Output of a DFT surrogate for possibly hypothetical materials (not simulated directly).

Crystal	Symmetry	System	Functional	Ionization potential [eV]
(310) La3GaTe6 surface	Cmc2_1	from the bulk band edges	ML-r2SCAN+rVV10	5.17
(101) ordered Mg2GeMo0.5W0.5O6 surface	P2_1/m	from the bulk band edges	ML-r2SCAN+U	5.30
(100) Cu2MgSiO5 surface	C2/m	from the bulk band edges	ML-HSE06 hybrid DFT	7.04
Sr4HfTiO8	C2/m	(100) surface, from the bulk band edges	ML-HSE06 hybrid DFT	4.89